These calculated values have been blurred a little, so none is exact

approximate HSE06 run on o-HfO2 (Pca21), nearest-neighbour pair of a single Ti atom replacing Hf and Sc substituting for Hf (remark: the host may rearrange around Sc_Hf–Ti_Hf(+1)) finished: +1/0 thermodynamic level (from VBM) = 0.71 eV
approximate HSE06 run on α-Al2O3, Hf atom at an interstitial site [+4] (remark: 1 of the search's elastic bands or relaxations gave no result, which could hide a lower path) finished: hopping barrier for long-range diffusion (in all three dimensions) = 4.35 eV
approximate r2SCAN run on GaN (P63mc), interstitial Ti diffusion, wurtzite, charge +2, unpaired electrons: 2 (remark: If the spin changes on the way, to 0 unpaired electrons, the barrier in r2SCAN could be as low as 1.26 eV; If the spin changes on the way, to 0 unpaired electrons, the barrier in HSE06 could be as low as 1.52 eV) finished: kinetic barrier to long-range diffusion (within the (0 0 1) plane) = 1.99 eV
approximate HSE06 run on Si-I, silicon vacancy beside a V_Si vacancy finished: binding energy (Fermi level at mid-gap) = 2.53 eV
approximate HSE06 run on 4H-SiC, complex of one F atom in place of a host C atom and As at a site normally held by Si at nearest-neighbour separation (remark: at or just beyond a band edge in HSE06) finished: charge transition level (0/-1) below the conduction band minimum = 0.03 eV
approximate HSE06 run on baddeleyite (ZrO2), Si atom occupying a Zr site next to interstitial F (remark: the host may rearrange around Si_Zr–F_i(0); Si_Zr–F_i can rearrange into a lower defect; the host may rearrange around F_i(0); F_i can rearrange into a lower defect) finished: binding energy for Si_Zr(0) + F_i(0) → Si_Zr–F_i(0) = 0.95 eV
approximate HSE06 run on alpha-quartz SiO2, Mg at a site normally held by Si immediately neighbouring Li at an interstitial site (remark: the host may rearrange around Mg_Si–Li_i(+2); the host may rearrange around Mg_Si(+1); a lower state of Mg_Si(+1) may be missing) finished: binding energy (positive if they attract) (Mg_Si(+1) + Li_i(+1) → Mg_Si–Li_i(+2)) = 0.27 eV
approximate HSE06 run on cubic diamond (C), Ge_C-Mg_C complex finished: association energy for Ge_C(0) + Mg_C(-2) → Ge_C–Mg_C(-2) = -1.32 eV